Calculated results with some random noise added

sinoite (disilicon dinitride oxide), F dopant on an O site neighboring a N vacancy by approximate HSE06 (remark: F_O–v_N can rearrange into a lower defect; v_N can rearrange into a lower defect) -> binding energy (positive if they attract) (Fermi level at the conduction band's bottom) -0.38 eV
diamond cubic silicon (Fd-3m), substitutional Al neighboring substitutional Sn by approximate HSE06 (remark: Al_Si–Sn_Si(+1) may not be converged; Al_Si–Sn_Si(0) may not be converged; at or just beyond a band edge in HSE06) -> transition level above valence band (+1/0) 0.26 eV
zinc-blende gallium phosphide, N dopant on a P site neighboring a N dopant on a P site by approximate HSE06 -> binding energy (positive if they attract) (N_P(0) + N_P(0) → N_P–N_P(0)) 0 eV
wurtzite ZnO (P63mc), Li on Zn's site next to a vacancy of Zn by approximate HSE06 (remark: a level of Li_Zn(0) may be missing; Li_Zn probably holds its hole too weakly here) -> binding energy (positive if they attract) (between neutral defects) 0.37 eV
zinc-blende GaSb (F-43m), Ga on Sb's site next to Si on Sb's site by approximate HSE06 (remark: Ga_Sb(0) may not be converged) -> binding energy (positive if they attract) (Ga_Sb(0) + Si_Sb(-1) → Ga_Sb–Si_Sb(-1)) -0.02 eV
sapphire (alumina), Ca dopant on an Al site neighboring an Al vacancy by approximate HSE06 (remark: Ca_Al–v_Al(+2) can rearrange into a lower defect; the host may rearrange around Ca_Al–v_Al(+2); Ca_Al–v_Al(+1) can rearrange into a lower defect; a lower state of Ca_Al–v_Al(+1) may be missing; Ca_Al–v_Al can rearrange into a lower defect) -> transition level above valence band (+2/+1) 0.38 eV
monoclinic hafnium oxide, diffusion of O-site C via O vacancies, net charge 0 by approximate HSE06 -> migration barrier (along [0 1 0]) 2.1 eV
hcp titanium, diffusion of Ti-site Ge via Ti vacancies by approximate r2SCAN -> migration barrier (within the (0 0 1) plane) 1.06 eV
2H-aluminum nitride, Be dopant on an Al site neighboring a Li dopant on an Al site by approximate HSE06 -> transition level above valence band (-1/-2) 1.45 eV
hexagonal boron nitride, N-on-B antisite neighboring a B vacancy by approximate HSE06 -> transition level above valence band (0/-1) 3.23 eV
wurtzite GaN (P63mc), As on N's site next to interstitial F by approximate HSE06 (remark: As_N–F_i can rearrange into a lower defect; F_i can rearrange into a lower defect) -> binding energy (positive if they attract) (As_N(0) + F_i(-1) → As_N–F_i(-1)) 0.22 eV
4H-silicon carbide (P6_3mc), N dopant on a C site neighboring an O dopant on a C site by approximate HSE06 -> transition level above valence band (+2/+1) 1.72 eV
ZnTe (F-43m), P migration by the interstitial mechanism, zinc-blende, charge +1 by approximate r2SCAN -> migration barrier (in all three dimensions) 0.54 eV
hexagonal lanthanum oxide, N dopant on an O site neighboring a Sr dopant on a La site by approximate HSE06 -> binding energy (positive if they attract) (Fermi level at the conduction band's bottom) -0.23 eV
diamond (carbon), Be-vacancy complex by approximate HSE06 -> binding energy (positive if they attract) (between neutral defects) 5.43 eV
monoclinic zirconia, N dopant on an O site neighboring a Ti dopant on a Zr site by approximate HSE06 -> binding energy (positive if they attract) (N_O(-1) + Ti_Zr(-1) → N_O–Ti_Zr(-2)) -0.17 eV
cubic cadmium telluride, F dopant on a Te site neighboring a Cd vacancy by approximate HSE06 -> binding energy (positive if they attract) (F_Te(+1) + v_Cd(0) → F_Te–v_Cd(+1)) 0.79 eV
tetragonal tin monoxide, Sb_i migration, singly negative by approximate r2SCAN -> migration barrier (within the (0 0 1) plane) 0.89 eV
bixbyite indium oxide, Mg dopant on an In site neighboring a N dopant on an O site by approximate HSE06 (remark: at or just beyond a band edge in HSE06) -> transition level above valence band (-1/-2) 2.48 eV
low quartz (silica), As dopant on a Si site neighboring an O vacancy by approximate HSE06 -> binding energy (positive if they attract) (As_Si(0) + v_O(0) → As_Si–v_O(0)) 2.48 eV
zinc-blende ZnSe, Ru_i migration, doubly positive by approximate HSE06 (remark: The program warned of excitonic_instability at the lowest form or on the highest hop, so an electronic state may not be the lowest; At the highest saddle the closed shell isn't the lowest electronic state; If the spin changes on the way, to 2 unpaired electrons, the barrier in r2SCAN in the smaller cell could be as low as 1.50 eV; If the spin changes on the way, to 4 unpaired electrons, the barrier in r2SCAN could be as low as 1.34 eV) -> migration barrier (in all three dimensions) 2.38 eV
bulk 2H-tungsten diselenide, Ru_i migration, net charge 0, unpaired electrons: 2 by approximate r2SCAN -> migration barrier (within the (0 0 1) plane) 0.78 eV
periclase (magnesium oxide), Sc dopant on a Mg site neighboring a Ti dopant on a Mg site by approximate HSE06 -> transition level above valence band (+2/+1) 5.08 eV
β-Si3N4 (P63/m), B on Si's site next to C on N's site by approximate HSE06 -> transition level above valence band (+2/+1) -0.24 eV